GePbS₂ -> ML-estimated work function: 5.2 electron volts
Tl₁.₉₉Te₀.₉S₀.₁ -> ML-estimated work function: 5.0 electron volts
Sm₂Y₆Cu₃As₂O₂₀ -> ML-estimated work function: 5.4 electron volts
La2Ni2Pd2O7 -> ML-estimated work function: 6.0 electron volts